## cubic CdFe₄O₈Zn in F4̄3m, #216
ML-r²SCAN+U results
maximum atomic magnetic moment μ_max: 4.0 Bohr magnetons

## monoclinic H₁₂O₂Si₆ in Cc, #9, vacancy on the H sublattice
ML-DD-RSH-CAM results
remark: further charges may be stable
(+/0) thermodynamic transition level below the conduction band edge: 3.92 eV